Estimated by a model fitted to DFT

Crystal	Space group	Case	Method	Remark	Result
aluminum nitride	-	lanthanum-sodium pair (LaAl–NaAl)	estimated HSE06	shallow levels aren't counted	ε(+2/+1) − Ev 0.13 eV
beta-Si3N4	P63/m	Al on Si's site next to interstitial Cr	ML-estimated HSE06	shallow levels aren't counted	ε(0/-1) − Ev 4.19 eV
monoclinic hafnia	P21/c	lutetium-tellurium pair (LuHf–TeO)	ML-estimated HSE06	shallow levels aren't counted	ε(+5/+3) − Ev 1.13 eV
gallium nitride	-	phosphorus-oxygen pair (P_{N}–O_{i})	surrogate HSE06	shallow levels aren't counted	ε(+2/0) − Ev 0.98 eV
bixbyite indium(III) oxide	Ia-3	molybdenum-molybdenum pair (MoIn–MoIn)	ML-HSE06	shallow levels aren't counted	ε(+4/+3) − Ev 1.59 eV
4H-silicon carbide	-	ruthenium atom occupying a carbon lattice site neighboring a vanadium atom occupying a silicon lattice site	surrogate HSE06	shallow levels aren't counted	ε(+1/0) − Ev 2.08 eV
silicon	-	silver-gallium pair (AgSi–GaSi)	ML-predicted HSE06	shallow levels aren't counted	ε(0/-1) − Ev 0.66 eV
alpha-aluminum oxide	R-3c	cadmium-magnesium pair (CdAl–MgAl)	ML-predicted HSE06	shallow levels aren't counted	ε(+1/0) − Ev 0.38 eV